Estimates, from a fitted model

Table. ML-estimated Debye temperature θ_D [K].
Mn₂.₇₇Sn₁.₂₃: 273
LiTcO₄: 304
BaAgB₃Se₆: 179
Er₂AlGe₂: 301
Al4Ge2O: 401
NaSiHO3: 494
SmFe₂Ta₁₀: 264
Zr₂Ni₂Pr: 212
HfBi₂Pt: 157
Tl₄Ge₃Te₆S₃: 136
Ba₀.₉₂Ni₄Sb₅.₁₃Ge₆.₈₇: 308
LaRh₄As₁₂: 347
Au0.4Pt0.6K2: 143
YZnGe: 349
Au0.88Pt0.12Sc2 [P-3m1]: 251
Zr₄Zn₂O: 317
Ba0.94Pb0.06O2: 295
FeI₃: 120
EuCo₂C₂: 362
Ge3NbPt: 307
TmCu₄V: 293
YNi2Pb: 240
AuHg₂AlS₄: 176
MgNi₃Ru₂: 404